Machine-learning estimates, not calculations

## monoclinic HfO2 (P21/c), nearest-neighbor pair of Ti in place of one Hf atom and a Ta_Hf substitution
surrogate HSE06 results
binding energy at E_F = the host's own trapped hole's level: -0.12 eV

## θ-Al2O3, Fe on the Al site next to N substituting for O
surrogate HSE06 results
binding energy (attraction positive) for Fe_Al(-1) + N_O(-1) → Fe_Al–N_O(-2): -0.67 eV

## diamond cubic Si, F substituting for Si with a single Cu interstitial as its nearest neighbour
ML-HSE06 results
binding energy (positive if they attract) (F_Si(-1) + Cu_i(0) → F_Si–Cu_i(-1)): 1.67 eV

## InGaZnO4 (P2/m), Mg replacing a Zn atom paired with interstitial N, an ordered alloy
ML-predicted HSE06 results
binding energy, neutral complex from neutral partners: 0.15 eV

## 4H-SiC (P63mc), Ge-on-C substitution in the first coordination shell of the B-on-Si substitution
surrogate HSE06 results
charge-neutral pair binding energy: 1.86 eV

## quartz (SiO2) (P3221), nearest-neighbor pair of Mg substituting for Si and substitutional Ag on the Si sublattice
surrogate HSE06 results
binding energy (positive if they attract) (between neutral defects): 3.11 eV

## β-Ga2O3, nearest-neighbor pair of molybdenum replacing a gallium atom and aluminum substituting for gallium
estimated HSE06 results
binding energy of the +1 complex: -0.02 eV

## wurtzite GaN, S_N-V_Ga pair
ML-predicted HSE06 results
binding energy (positive if they attract) (S_N(+1) + v_Ga(-2) → S_N–v_Ga(-1)): 2.58 eV

## zinc-blende GaP (F-43m), La_Ga-Lu_Ga complex
ML-predicted HSE06 results
binding energy (positive if they attract) (between neutral defects): -0.03 eV

## CuAu-I ordered InGaAs2, V_As-V_As pair, an ordered alloy
ML-estimated HSE06 results
neutral-state association energy: 0.23 eV